Machine-learning estimates, not calculations

{"formula": "3C-SiC", "case": "vacancy-assisted diffusion of substitutional H on Si sites, q=+1", "xc": "ML-predicted r²SCAN", "migration barrier [eV]": 4.23}
{"formula": "tetragonal ZrO₂", "case": "diffusion of interstitial Pt, q=+4", "xc": "ML-predicted r²SCAN", "migration barrier [eV]": 2.84}